Estimates, from a fitted model

# ML-estimated bulk modulus K [GPa]
HfV1.8Mo0.2 140
YNbS4 73
GeAs0.96P0.04S 24
CuZnO2 130
Pt2PrSb2 110
GaKSi2O6 75
In0.76Fe1.24O3 180
Al2BeH8 14
Zn0.05Be0.95O 200
BaY4Ge5O17 120
Ag2CoHf2O8 150
BaLi2Yb2Se5 49
MnPF [P4/nmm, tetragonal] 77
Zr0.28Ti0.72 [P63/mmc] 100
TaHf6N4O 250
ZnPrTe3 46
SrZn2C1.4Ge0.6 80
Al2.01SiO4.43F1.56H0.44 150
Pt0.09Ru0.91 310
PbGeF4 38
SrMgC2O6 80
AuLa3O6 130
CoFe6 160
Mn3O 120